Machine-learning estimates, not calculations

F-43m BeS(110) on Fm-3m KH(110)
functional: ML-predicted r²SCAN+rVV10
interface separation energy: 0.36 J/m^2

P6₃/mmc NiAs(101̄1) on Cmcm ZrTe₅(010)
functional: ML-predicted r²SCAN+rVV10
interface separation energy: 0.68 J/m^2

Fm-3m ZrC(100) on Pm-3m NdHg(111)
functional: ML-predicted r²SCAN+rVV10
interface separation energy: 1.75 J/m^2

Pbcn W₂C(101) on Fm3̄m Ag(100)
functional: ML-predicted r²SCAN+rVV10
interface separation energy: 2.71 J/m^2

Fm3̄m Th(110) on Fm3̄m K₂Te(110)
functional: ML-predicted r²SCAN+rVV10
remark: this method failed a lab check: work of separation
interface separation energy: 0.61 J/m^2

Fd3̄m YRh₂(111) on P6/mmm ScB₂(0001)
functional: ML-predicted r²SCAN+rVV10
interface separation energy: 5.67 J/m^2

Pm3̄m TiRu(100) on R3̄m Ti₈C₅(011̄2)
functional: ML-predicted r²SCAN+rVV10
interface separation energy: 5.66 J/m^2

P6₃/mmc Tl(101̄0) on Fm3̄m InTe(111)
functional: ML-predicted r²SCAN+rVV10
interface separation energy: 0.71 J/m^2

Pnma Nb₂C(100) on P6₃/mmc MoSe₂(0001)
functional: ML-predicted r²SCAN+rVV10
remark: this method failed a lab check: work of separation
interface separation energy: 1.47 J/m^2

P63/mmc Nb2AlC(10-10) on P21/m Pt6Si5(001)
functional: ML-predicted r²SCAN+rVV10
interface separation energy: 2.66 J/m^2

Pnnm Pd₂B(101) on Pm3̄m LaB₆(111)
functional: ML-predicted r²SCAN+rVV10
interface separation energy: 2.1 J/m^2

P4̄m2 InGaP₂(001) [zincblende (100)] on Immm K₂PtS₂(001)
functional: ML-predicted r²SCAN+rVV10
interface separation energy: 0.35 J/m^2

Sr(111) on VB(101) (CrB structure)
functional: ML-predicted r²SCAN+rVV10
remark: this method has passed no lab check, and failed one on pairs that react
work of interfacial separation per unit area: 2.13 J/m^2

R3̄m RbPrSe₂(101̄4) on Pm3̄m KHgF₃(110)
functional: ML-predicted r²SCAN+rVV10
interface separation energy: 1.16 J/m^2

P6₃/mcm Zr₅Si₃(101̄0) on P6/mmm HfB₂(101̄1)
functional: ML-predicted r²SCAN+rVV10
interface separation energy: 4.03 J/m^2

P6₃/mmc Tm(101̄0) on R3̄m B₆O(011̄2)
functional: ML-predicted r²SCAN+rVV10
remark: this method failed a lab check: work of separation
interface separation energy: 4.11 J/m^2

Pna2₁ MgGeN₂(010) on P6₃/mmc WSe₂(0001)
functional: ML-predicted r²SCAN+rVV10
interface separation energy: 0.4 J/m^2

Pm3̄m Ti₃AlC(100) on P4/mbm Nb₃B₂(100)
functional: ML-predicted r²SCAN+rVV10
interface separation energy: 4.52 J/m^2

Ibam Ba₂ZnBi₂(010) on P3₂21 SiO₂(011̄1)
functional: ML-predicted r²SCAN+rVV10
interface separation energy: 1.02 J/m^2

Pna2₁ BiInO₃(110) on P4/nmm CaHCl(001)
functional: ML-predicted r²SCAN+rVV10
interface separation energy: 0.3 J/m^2

Fm3̄m Ca(111) on Cc Cu₂SiSe₃(010)
functional: ML-predicted r²SCAN+rVV10
remark: this method failed a lab check: work of separation
interface separation energy: 2.09 J/m^2

I4/m Ti5Te4(110) on I4/mmm MoSi2(001)
functional: ML-predicted r²SCAN+rVV10
interface separation energy: 1.4 J/m^2

P3̄m1 Ta₂C(0001) on P4̄3m Cu₃VSe₄(110)
functional: ML-predicted r²SCAN+rVV10
remark: this method failed a lab check: work of separation
interface separation energy: 2.02 J/m^2

P6₃/mmc Nb₂AlC(0001) on P3̄m1 PtS₂(0001)
functional: ML-predicted r²SCAN+rVV10
remark: this method failed a lab check: work of separation
interface separation energy: 2.99 J/m^2